Calculated results with some random noise added

Within approximate HSE06, a nearest-neighbor Ti_Hf–In_Hf pair in baddeleyite-type hafnia is found to have a pairing energy (In_Hf⁻¹ + Ti_Hf⁻¹ ⇌ (In_Hf–Ti_Hf)⁻², > 0 is attractive) of 0.14 eV.